Estimated by a model fitted to DFT

{"formula": "Cc Cu2GeSe3(010) on P42/mnm CoF2(100)", "xc": "ML-predicted r2SCAN+rVV10", "work of separation [J/m²]": 0.37}
{"formula": "C40 NbGe₂(101̄0)/tetragonal Nb₅Se₄(100) interface", "xc": "ML-predicted r2SCAN+rVV10", "work of separation [J/m²]": 1.28}
{"formula": "Pt(001)/orthorhombic perovskite-type CaTiO₃(001) interface", "xc": "ML-predicted r2SCAN+rVV10", "remark": "this method failed a lab check: a work of adhesion's change between two substrates", "work of separation [J/m²]": 1.29}
{"formula": "Pm-3m TbMg(100) on I4/mmm Ba4Sb2O(001)", "xc": "ML-predicted r2SCAN+rVV10", "remark": "this method failed a lab check: work of separation", "work of separation [J/m²]": 1.14}